{"formula": "Sc16Ga30Co3Ni10Ag6", "sg": "P2/m, monoclinic", "xc": "ML-DFT (r2SCAN)", "states at Fermi level [per eV per atom]": 0.35}
{"formula": "P4/mmm iron platinum (100) on a Fm-3m actinium dihydride (110) substrate", "xc": "ML-r2SCAN+rVV10", "shortest distance across [Å]": 2.0}